Estimated by a model fitted to DFT

Task: estimate the ML-predicted r²SCAN+rVV10 result for Cd$_{2}$GeAs$_{4}$(001) covered by HfB$_{12}$(100) (remark: this method failed a lab check: work of separation).
Answer: work of separation per unit area 1.81 J/m^2